Surrogate-model predictions

ML-estimated hybrid DFT (HSE06) run on tungstenite (WS₂) (P6₃/mmc), B-O pair (B_{W}–O_{S}) finished: binding energy (positive if they attract) (between neutral defects) = 0.16 eV
ML-estimated hybrid DFT (HSE06) run on alpha-GaN, Re-S pair (Re_{Ga}–S_{N}) finished: binding energy (positive if they attract) (Fermi level at mid-gap) = -0.5 eV
ML-estimated hybrid DFT (HSE06) run on 4H-SiC, vacancy-Cr pair (v_{C}–Crᵢ) finished: binding energy (positive if they attract) (v_C(+2) + Cr_i(+1) → v_C–Cr_i(+3)) = 0.62 eV
estimated hybrid DFT (HSE06) run on α-quartz SiO₂ (P3₂21), I-F pair (I_{O}–Fᵢ) (remark: shallow levels aren't counted) finished: transition level above valence band (+1/0) = 2.21 eV
surrogate hybrid DFT (HSE06) run on zinc-blende SiGe (F-43m), Ba-N pair (Ba_{Si}–N_{Ge}), an ordered alloy (remark: shallow levels aren't counted) finished: transition level above valence band (0/-1) = 0.46 eV
surrogate hybrid DFT (HSE06) run on zinc-blende GaP (F-43m), Nb-Cu pair (Nb_{Ga}–Cuᵢ) (remark: shallow levels aren't counted) finished: transition level above valence band (0/-1) = 1.93 eV
surrogate hybrid DFT (HSE06) run on diamond cubic Si (Fd-3m), Li-Li pair (Liᵢ–Liᵢ) (remark: shallow levels aren't counted) finished: transition level above valence band (+2/0) = 0.96 eV
ML-predicted hybrid DFT (HSE06) run on wurtzite AlN (P63mc), Al on N's site next to interstitial K finished: binding energy (positive if they attract) (Fermi level at mid-gap) = 0.36 eV
estimated hybrid DFT (HSE06) run on HfZrO₄ (Pc), Be-H pair (Be_{Zr}–Hᵢ), an ordered alloy finished: binding energy (positive if they attract) (Be_Zr(-2) + H_i(+1) → Be_Zr–H_i(-1)) = 1.35 eV
estimated DFT (r2SCAN) run on rhombohedral YOF (R-3m), Pd diffusing interstitially, net charge 0 finished: migration barrier = 1.24 eV
ML-hybrid DFT (HSE06) run on θ-Al₂O₃ (C2/m), Hf-I pair (Hf_{Al}–I_{O}) finished: binding energy (positive if they attract) (Hf_Al(+1) + I_O(+1) → Hf_Al–I_O(+2)) = -0.42 eV
ML-predicted hybrid DFT (HSE06) run on HfO2 (Pca21), Y on Hf's site next to interstitial Co finished: binding energy (positive if they attract) (Y_Hf(-1) + Co_i(-2) → Y_Hf–Co_i(-3)) = 0.09 eV
estimated hybrid DFT (HSE06) run on wurtzite ZnO (P63mc), Y on Zn's site next to interstitial H finished: binding energy (positive if they attract) (between neutral defects) = -0.24 eV
estimated hybrid DFT (HSE06) run on rutile SnO2 (P42/mnm), Nb on Sn's site next to interstitial Cu finished: binding energy (positive if they attract) (Fermi level at mid-gap) = -0.26 eV
estimated hybrid DFT (HSE06) run on cubic BAs (F-43m), O on As's site next to Sb on B's site finished: binding energy (positive if they attract) (between neutral defects) = 2.5 eV
ML-hybrid DFT (HSE06) run on β-Ga₂O₃ (C2/m), Fe-Fe pair (Fe_{Ga}–Fe_{Ga}) finished: binding energy (positive if they attract) (between neutral defects) = 0.1 eV